crystal; space group; case; theory; remark; result
cubic CrN(100)/cubic Li3NbO4(100) junction; -; -; ML-r2SCAN+rVV10; this method failed a lab check; separation work 1.95 J m-2
CaAl2SiO6; C2, no. 5; N at the O position, optimal growth conditions for forming the defect; ML-r2SCAN with HSE06 band edges; further charges may be stable; defect formation energy at mid-gap 1.72 eV